Surrogate-model predictions

With ML-estimated r²SCAN, we obtain for As migration by the vacancy mechanism in SiC in F-43m (3C, on C's site, paired with a vacancy of C, charge -1) a migration barrier of 4.37 eV. With ML-r²SCAN, we obtain for Hf migration by the interstitial mechanism in AlN in P63mc (wurtzite, charge +2) a migration barrier of 2.11 eV. With surrogate r²SCAN, we obtain for Ge-vacancy-assisted migration of Ge-site Hf in Ge (germanium) (1+ charge state) a migration barrier of 1.72 eV. With surrogate r²SCAN, we obtain for interstitial Zr diffusion in bulk 2H-tungsten diselenide in P63/mmc (2+ charge state) a migration barrier of 1.72 eV. Calculations on Pt migration by the interstitial mechanism in C in Fd-3m (diamond-cubic, charge +2) with surrogate r²SCAN yield a migration barrier of 4.39 eV. Calculations on interstitial Sc diffusion in bixbyite yttrium(III) oxide in Ia-3 (1+ charge state) with ML-predicted r²SCAN yield a migration barrier of 1.67 eV. Calculations on interstitial vanadium diffusion in cuprite dicopper oxide in Pn-3m (5+ charge state) with surrogate HSE06 yield a migration barrier of 1.03 eV. With surrogate r²SCAN, we obtain for C-vacancy-assisted migration of C-site P in rock-salt titanium monocarbide in Fm-3m a migration barrier of 4.38 eV.